{"compound": "NaLi2Rh3O6", "space_group": "Cm", "method": "ML-r2SCAN", "second-order elastic constant C44 [GPa]": 51}
{"compound": "InSnSbO6", "space_group": "P-31c", "method": "ML-r2SCAN shifted to the HSE06 gap", "Abbe number": 29}
{"compound": "HfMg3Mn3Ag18PoRu", "space_group": "P-6m2", "method": "ML-r2SCAN", "Im ε_inter at ħω = 5 eV": 4.5}
{"compound": "SrNb", "space_group": "Cmcm", "method": "ML-r2SCAN", "reflectivity (633 nm) [%]": 51}
{"compound": "CrSnSe4", "space_group": "P2/c", "method": "ML-r2SCAN+rVV10", "volume per atom [Å^3/atom]": 24}
{"compound": "SrCoP2O7", "space_group": "P21/c", "method": "ML-r2SCAN", "predicted derivative of the smallest direct gap with respect to ln V [eV]": 0.6}
{"compound": "BaSrLa2Ga2Si6", "space_group": "I4mm", "method": "ML-r2SCAN", "reflectivity at the dip [%]": 41}
{"compound": "barium zinc oxysulfide", "space_group": "Pnma", "method": "ML-r2SCAN", "valence-band density-of-states effective mass [mₑ]": 1.8}
{"compound": "Zn2CrCu2", "space_group": "C2/m", "method": "ML-r2SCAN", "Im ε_inter at ħω = 1.25 eV": 33}
{"compound": "CuCoRu4", "space_group": "P4/mmm", "method": "ML-r2SCAN", "L*": 88}
{"compound": "interface between Cu (111) and Hf-terminated aluminium diboride-type HfB2 (0001)", "method": "ML-r2SCAN+rVV10", "separation between the metal and substrate slabs [Å]": 2.3}
{"compound": "Bi2GeO5", "space_group": "C2/c", "method": "ML-r2SCAN + spin-orbit coupling", "energy separation of the spin-split conduction bands [meV]": 0}